NaBaP3O9·3H2O in P-1 was studied in ML-DFT (r2SCAN), where its hole mass equals 21.5 m_e.

ErIn3As3 in Pnma was studied in ML-r²SCAN+rVV10 (remark: 4f levels left out), where its estimated band gap equals 0.00 eV.

Within ML-r²SCAN with HSE06 band edges, O on N's site in BN in P63mc (in the growth that favours it most) (remark: further charges may be stable) is found to have a formation energy with Fermi level in mid gap of 1.95 eV.

VFeAsPbO8 in P-1 was studied in ML-r²SCAN+U (remark: without LO-TO splitting), where its highest zone-center phonon frequency equals 912 cm-1.